Surrogate-model predictions

[ML-estimated r2SCAN+rVV10] monoclinic MoO2 (010) on an orthorhombic Si2N2O (100) substrate (remark: this method failed a lab check: work of separation): work of separation = 3.25 J m⁻²
[ML-estimated r2SCAN+rVV10] Zr-terminated ZrB2 (0001) (aluminium diboride type) with a NiAl (110) overlayer (remark: this method has passed no lab check, and failed one on pairs that react): work of separation = 4.08 J m⁻²
[ML-estimated r2SCAN+rVV10] hexagonal Mg (0001) on an orthorhombic MgGeN2 (010) substrate (remark: this method failed a lab check: work of separation): work of separation = 1.48 J m⁻²
[ML-estimated r2SCAN+rVV10] P6222 NbGe2(0001) on I41/amd ThCl4(101) (remark: this method failed a lab check: work of separation): work of separation = 0.71 J m⁻²